At the ML-r²SCAN+rVV10 with HSE06 band edges level, Fm-3m GeTe(110) on Fm-3m AgCl(110) shows a conduction-band offset (GeTe minus AgCl) of -0.55 eV.
According to ML-r²SCAN+rVV10 with HSE06 band edges, GaSe(0001) (P6$_{3}$/mmc)/cubic ZnGa$_{2}$O$_{4}$(110) has a conduction-band offset (GaSe minus ZnGa$_{2}$O$_{4}$) of 0.17 eV.
At the ML-r²SCAN+rVV10 with HSE06 band edges level, monoclinic GaTe(20-1)/tetragonal Cu$_{2}$ZnSnS$_{4}$(100) shows a conduction-band offset (GaTe minus Cu$_{2}$ZnSnS$_{4}$) of 1.17 eV.
According to ML-r²SCAN+rVV10 with HSE06 band edges, rhombohedral Bi$_{2}$Se$_{3}$(0001)/tetragonal LuVO$_{4}$(110) has a conduction-band offset (Bi$_{2}$Se$_{3}$ minus LuVO$_{4}$) of -1.23 eV.
At the ML-r²SCAN+rVV10 with HSE06 band edges level, Fm-3m NaI(110) on P42/mnm GeO2(101) shows a conduction-band offset (NaI minus GeO$_{2}$) of 2.43 eV.
According to ML-r²SCAN+rVV10 with HSE06 band edges, rhombohedral B$_{6}$As(0001)/tetragonal GdVO$_{4}$(110) (remark: 4f levels left out) has a conduction-band offset (B$_{6}$As minus GdVO$_{4}$) of 1.14 eV.
At the ML-r²SCAN+rVV10 with HSE06 band edges level, cubic CdTe(110)/cubic K$_{2}$S(111) shows a conduction-band offset (CdTe minus K$_{2}$S) of -2.34 eV.
According to ML-r²SCAN+rVV10 with HSE06 band edges, cubic CuCl(110)/rhombohedral Ca$_{3}$V$_{2}$O$_{8}$(01-12) has a conduction-band offset (CuCl minus Ca$_{3}$V$_{2}$O$_{8}$) of 0.11 eV.
At the ML-r²SCAN+rVV10 with HSE06 band edges level, monoclinic ZnSiO$_{3}$(100)/monoclinic La$_{2}$SiO$_{5}$(10-1) shows a conduction-band offset (ZnSiO$_{3}$ minus La$_{2}$SiO$_{5}$) of -1.26 eV.
According to ML-r²SCAN+rVV10 with HSE06 band edges, cubic SnTe(100)/monoclinic Bi$_{2}$Se$_{3}$O$_{10}$(100) has a conduction-band offset (SnTe minus Bi$_{2}$Se$_{3}$O$_{10}$) of -0.16 eV.
According to ML-r²SCAN+rVV10 with HSE06 band edges, tetragonal CuPN$_{2}$(101)/cubic AlP(110) has a conduction-band offset (CuPN$_{2}$ minus AlP) of 0.98 eV.
At the ML-r²SCAN+rVV10 with HSE06 band edges level, rhombohedral B(11-20)/cubic AlSb(110) shows a conduction-band offset (B minus AlSb) of 0.90 eV.